# Output of a DFT surrogate for possibly hypothetical materials

ML-r2SCAN+rVV10 predicts that Si(111) covered by CaNb2O4(010), lattice match 2 (remark: this method failed a lab check) has a separation work of 1.3 J/m2.

ML-r2SCAN gives Ca2Sc2CuGe2As2 (P63/mmc) a predicted electronic band gap of 0.0 eV.

ML-r2SCAN gives PtSn4 deposited on ZnTe(001) an areal energy density of the interface of 0.6 J/m2.

ML-r2SCAN predicts that amorphous As65Sr35 oxide (remark: a learned potential made the glass) has a predicted electronic band gap taking tail states into account of 3.4 eV.